ML estimates for known or invented materials:

- Im-3m K(100) on C2/m Ga4GeO8(20-1): ML-r2SCAN+rVV10 with HSE06 band edges (remark: this method failed a lab check) barrier height Φ$_{Bn}$ -0.08 eV
- interface of Ba$_{0.5}$Sr$_{0.5}$Zr$_{0.25}$Ti$_{0.75}$O$_3$ with SrHfO$_3$ grown on K$_{0.5}$Na$_{0.5}$NbO$_3$(001): an ML model of a dielectric-dependent hybrid+SOC (remark: this method failed a lab check) conduction band discontinuity ΔE$_c$ (positive if higher in SrHfO$_3$) 2.29 eV
- interface of β-In$_{0.25}$Ga$_{1.75}$O$_3$ with β-In$_{0.5}$Ga$_{1.5}$O$_3$ grown on β-Al$_{0.25}$Ga$_{1.75}$O$_3$(010): an ML model of a dielectric-dependent hybrid+SOC (remark: this method failed a lab check) valence band discontinuity ΔE$_v$ (positive if higher in β-In$_{0.25}$Ga$_{1.75}$O$_3$) -0.08 eV
- Cs$_6$RhGe$_6$Si$_2$ [Fmm2]: ML-HSE06 estimated E$_{gap}$ 0.89 eV
- B2 PrCd(111) grown on AlSiTe(0001) (R$\bar{3}$m): ML-r2SCAN+rVV10 (remark: this method failed a lab check) work of separation 0.98 J m-2
- interface of Al$_{0.6875}$Ga$_{0.3125}$Sb with In$_{0.5}$Ga$_{0.5}$As$_{0.8125}$P$_{0.1875}$ grown on GaSb(001): ML-HSE06+SOC (remark: this method failed a lab check) valence band discontinuity ΔE$_v$ (positive if higher in Al$_{0.6875}$Ga$_{0.3125}$Sb) 0.16 eV
- Y$_4$MnRu$_3$ [I4/mmm]: ML-r2SCAN estimated E$_{gap}$ 0.00 eV
- amorphous Si58B22Ca20 oxide: ML-r2SCAN (remark: a learned potential made the glass) ε$_s$ 5.59
- Cr$_5$ZnMg$_4$ [P4/mmm]: ML-r2SCAN bulk elastic modulus 67 GPa
- hexagonal Ru(10$\bar{1}$1) grown on wurtzite-stannite Cu$_2$CdSiS$_4$(010): ML-r2SCAN+rVV10 (remark: this method failed a lab check) work of separation 1.94 J m-2
- RbNaAsS$_3$(101) surface [C2/m]: ML-r2SCAN+rVV10 IP 4.97 eV
- cubic HfRu(110)/tetragonal Si$_3$Ge(110) [diamond structure (100)] interface, fit 2: ML-r2SCAN+rVV10 with HSE06 band edges (remark: this method failed a lab check) barrier height Φ$_{Bn}$ 0.37 eV
- orthorhombic BaCu$_2$S$_2$(001) grown on cubic GaAs(110): ML-r2SCAN+rVV10 (remark: this method failed a lab check) work of separation 1.04 J m-2
- Pr$_3$EuY$_3$InB$_3$ [P1]: ML-r2SCAN heat of formation -0.30 eV/atom
- Cs$_2$K$_2$Rb$_2$BeSi$_2$O$_8$ [P4$_2$/mnm]: ML-r2SCAN and HSE06 ε$_s$ 8.4
- LaNiSn [P6$_3$/mmc]: ML-r2SCAN plasma frequency ω$_p$ 3.60 eV